Cd(0001) on LiTaO3(10−10) (lithium niobate structure) | ML-r²SCAN+rVV10 (remark: this method failed a lab check) | reversible work per unit area to separate the interface into two free surfaces 0.4 J/m²
Pd (001) in contact with HfSiO₄ (101) | ML-r²SCAN+rVV10 (remark: this method failed a lab check) | reversible work per unit area to separate the interface into two free surfaces 1.5 J/m²
V (110) in contact with V₂C (110) | ML-r²SCAN+rVV10 (remark: this method failed a lab check) | reversible work per unit area to separate the interface into two free surfaces 5.1 J/m²
CuAu(101) on Si3N4(10−10) (β-silicon nitride structure) | ML-r²SCAN+rVV10 (remark: this method failed a lab check) | reversible work per unit area to separate the interface into two free surfaces 1.7 J/m²
Pd (111) in contact with Ti₂N (110) | ML-r²SCAN+rVV10 (remark: this method failed a lab check) | reversible work per unit area to separate the interface into two free surfaces 4.4 J/m²
Rh (001) in contact with SrVO₃ (110) | ML-r²SCAN+rVV10 (remark: this method failed a lab check) | reversible work per unit area to separate the interface into two free surfaces 1.8 J/m²
Re (0001) in contact with WO₃ (001) | ML-r²SCAN+rVV10 (remark: this method failed a lab check) | reversible work per unit area to separate the interface into two free surfaces 1.2 J/m²
Sr (111) in contact with TaC (001) | ML-r²SCAN+rVV10 (remark: this method failed a lab check) | reversible work per unit area to separate the interface into two free surfaces 1.4 J/m²